Estimates from a network trained on simulations for possibly hypothetical materials (not simulated directly):

crystal & symmetry & method & static dielectric constant ε$_{0}$ \\
\hline
Mo1 O6 Ra1 Se1 & P2$_{1}$/c, No. 14 & ML-r2SCAN & 12.5 \\
Cs9 Fe6 K3 O32 P8 & R3, No. 146 & ML-r2SCAN+U, with HSE06's ε∞ & 8.3 \\
MnH₄ & I4₁/a, #88 & ML-r2SCAN+U and HSE06 & 10.3 \\
Ca2 S4 Te1 & Pbam, No. 55 & ML-r2SCAN0 & 26.0 \\
As1 Li1 O4 Rb2 & Cmc2$_{1}$, No. 36 & ML-r2SCAN & 7.0 \\
In$_{3}$CrO$_{6}$ (indium chromium oxide) & P1, No. 1 & ML-r2SCAN+U and HSE06 & 12.0 \\
SrPuO4 & C2/m & ML-r2SCAN and HSE06 & 16.5 \\
Ag10 As3 Cs5 N2 & P2$_{1}$, No. 4 & ML-r2SCAN & 11.2 \\
Ba$_{2}$CaTe$_{3}$ (barium calcium telluride) & P-3m1, No. 164 & ML-r2SCAN and r2SCAN+rVV10 & 11.5 \\
Fe1 Li1 O8 Ra2 Ru1 V1 & Cmc2$_{1}$, No. 36 & ML-r2SCAN+U and HSE06 & 14.5 \\
Rb$_{2}$FeF$_{5}$ (rubidium iron fluoride) & C2/m, No. 12 & ML-r2SCAN+U and HSE06 & 6.9 \\
LiSm$_{3}$F$_{10}$ (lithium samarium fluoride) & Fm-3m, No. 225 & ML-r2SCAN & 9.3 \\